# Approximate values from a learned model for known or invented materials (not simulated directly)

Calculations on a Ti3B4(0 1 1) slab (Immm, #71) with ML-r2SCAN yield a vacuum work function of 3.8 eV.